C$_{14}$H$_{19}$NO$_{4}$ (P$\bar{1}$)
functional: ML-r2SCAN+rVV10
electron mass (along c): 6 m_e

K4SrCaCl6F2 (Immm)
functional: ML-r2SCAN+rVV10
electron mass (along c): 0.5 m_e

Sb$_{2}$Si$_{2}$Te$_{12}$Zn$_{7}$ (C2/m)
functional: ML-r2SCAN+rVV10
electron mass (along c): 0.8 m_e

Cl$_{2}$CsFPb (Cc)
functional: ML-r2SCAN+rVV10
electron mass (along c): 0.5 m_e

As$_{4}$Se$_{3}$Sr$_{3}$V$_{2}$ (P6$_{3}$)
functional: ML-DFT-r2SCAN
electron mass (along c): 0.7 m_e

Cs3RbSe2 (P-4m2)
functional: ML-r2SCAN+rVV10
electron mass (along c): 0.3 m_e

Ba$_{2}$CrFeO$_{5}$ (Pmc2$_{1}$)
functional: ML-r2SCAN+U
electron mass (along c): 10 m_e

ordered LuSeBr$_{0.5}$Cl$_{0.5}$ (Pmm2)
functional: ML-r2SCAN+rVV10
electron mass (along c): 1.7 m_e

Co$_{2}$K$_{3}$O$_{6}$Pa (C2/m)
functional: ML-r2SCAN+U
electron mass (along c): 12 m_e

CsFeTe$_{2}$ (P$\bar{3}$m1)
functional: ML-r2SCAN+rVV10
electron mass (along c): 3 m_e

Bi$_{2}$Cl$_{9}$Fr$_{2}$K (P321)
functional: ML-r2SCAN+rVV10
electron mass (along c): 0.7 m_e

vanadium oxytrifluoride (Pm)
functional: ML-r2SCAN+rVV10
electron mass (along c): 6 m_e

AlBeInS$_{6}$Si (P$\bar{4}$m2)
functional: ML-r2SCAN+rVV10
electron mass (along c): 0.7 m_e

AuNbS$_{3}$ (Pnma)
functional: ML-DFT-r2SCAN
electron mass (along c): 7 m_e

S$_{2}$SnSr (Pmc2$_{1}$)
functional: ML-r2SCAN+rVV10
electron mass (along c): 0.3 m_e

As$_{2}$OSr$_{4}$ (Cmce)
functional: ML-r2SCAN+rVV10
electron mass (along c): 0.4 m_e

Ag$_{2}$Cl$_{4}$Sr (C2/m)
functional: ML-r2SCAN+rVV10
electron mass (along c): 0.4 m_e

hafnium oxydifluoride (Pca2$_{1}$)
functional: ML-r2SCAN+rVV10
electron mass (along c): 3 m_e

Cr$_{2}$NaO$_{8}$Pa (C2/m)
functional: ML-DFT-r2SCAN
electron mass (along c): 6 m_e

GaISe (Pmn2$_{1}$)
functional: ML-r2SCAN+rVV10
electron mass (along c): 0.4 m_e

FeO$_{4}$Pt$_{2}$ (P4$_{1}$22)
functional: ML-r2SCAN+U
electron mass (along c): 1.5 m_e

O$_{12}$SeTeTi$_{2}$Zn$_{2}$ (P$\bar{3}$1c)
functional: ML-DFT-r2SCAN
electron mass (along c): 2.5 m_e

IrMgS$_{6}$Tl (P$\bar{3}$1c)
functional: ML-DFT-r2SCAN
electron mass (along c): 0.9 m_e

Rb2PtI2Br4 (I4/mmm)
functional: ML-r2SCAN+rVV10
electron mass (along c): 0.23 m_e

SrZnB2O5 (C2/c)
functional: ML-DFT-r2SCAN
electron mass (along c): 0.5 m_e

AgF$_{6}$HfRb (P$\bar{3}$1c)
functional: ML-DFT-r2SCAN
electron mass (along c): 0.7 m_e

AlO$_{5}$V (Cm)
functional: ML-r2SCAN+U
electron mass (along c): 10 m_e

F$_{5}$PdTlZn (Imma)
functional: ML-r2SCAN+U
electron mass (along c): 2.5 m_e

Cu$_{2}$GeSe$_{2}$Te (Cmc2$_{1}$)
functional: ML-DFT-r2SCAN
electron mass (along c): 0.13 m_e

BrCsF$_{2}$Pb (P2/c)
functional: ML-r2SCAN+rVV10
electron mass (along c): 0.6 m_e

CaFeMnO$_{4}$ (P4$_{1}$22)
functional: ML-r2SCAN+U
electron mass (along c): 2.6 m_e

VSnO5 (P4/n)
functional: ML-r2SCAN+U+rVV10
electron mass (along c): 10 m_e